Estimates, from a fitted model

Columns: ML-estimated fundamental band gap [electron-volts]; ML-estimated θ_D [K]; ML-estimated bulk modulus [GPa]; ML-estimated highest phonon frequency [wavenumbers]; ML-estimated formation enthalpy [eV/atom]
NaScI4O11.95Cl0.05 = 4.4 260 32 834 -0.99
ClGdO4Sb2 = 2.3 320 73 583 -2.24
AgAl0.59In0.41Te2 (space group I-42d) = 1.6 170 40 309 -0.38
Pr1.8Eu0.2Pd2O7 = 1.2 420 180 643 -2.06
Mg0.25Ca0.75Te = 3.2 240 41 232 -1.66
Tb4GaSb0.95Tl0.05S9 = 2.2 280 66 395 -1.74
TmBS4 = 2.6 300 55 928 -1.17
Na2CeTeO6 = 2.8 420 90 754 -2.28
Sc0.5Bi0.5I3 = 1.9 120 12 219 -0.85
Ag5.6Li2.4SnSe6 = 1.1 180 45 309 -0.49
NdNa2H6O6 (space group Ia-3) = 5.5 390 38 3129 -1.75
In5As3O3 (space group Pmm2) = 0.9 210 53 506 -0.87
Sb2Te0.1Se2.9 = 1.1 180 30 219 -0.24
Hf3Na4Se14 = 1.8 190 31 252 -1.05
Fe2Bi3S2Cl3O9 = 2.3 240 42 977 -1.37
Li2Nb4O19S4 = 3.5 390 39 1122 -2.14
As1.75Sb0.25O5 = 3.9 420 66 1044 -1.40
LaSeI = 2.9 170 35 185 -2.06
Cs3Ag0.8Na0.2As4Se8 = 1.7 140 17 279 -0.61
SnPTe3 = 0.79 150 28 414 -0.12
Hf0.41N0.5O1.5Ta0.59 = 2.1 450 240 852 -2.85
EuSeBO2 (space group Cmc21) = 2.2 260 61 1134 -2.56
Ba0.2Pb0.8S = 1.3 200 46 203 -0.89
Ba2FeSbO6 = 2.1 450 160 721 -2.45
CeTaGeO6 = 3.1 430 140 861 -3.01
Zn0.04Co0.96Bi2O6 = 1.2 330 130 676 -1.08
Pr1.8Nd0.2O3 = 4.3 360 140 518 -3.72
LiGa0.82In0.18Te2 = 1.9 190 30 349 -0.70
Cu0.03Na0.97YbSe2 = 1.8 220 47 180 -1.78
Dy1.85Nd0.15SO2 = 4.3 380 120 489 -3.64
GaSi6N9 = 5.2 880 230 1081 -1.18
NaLaGeS4 = 3.3 240 33 422 -1.46